amorphous Ti23.2Si5.8Al5.1O65.8 was studied in ML-r2SCAN with HSE06's shift (remark: a learned potential made the glass; this method failed a lab check), where its estimated Tauc gap equals 4.17 eV.
Within ML-r2SCAN, the (-311) face of AgCuB2S4 in P1, #1 is found to have a surface energy of 0.30 J/m2.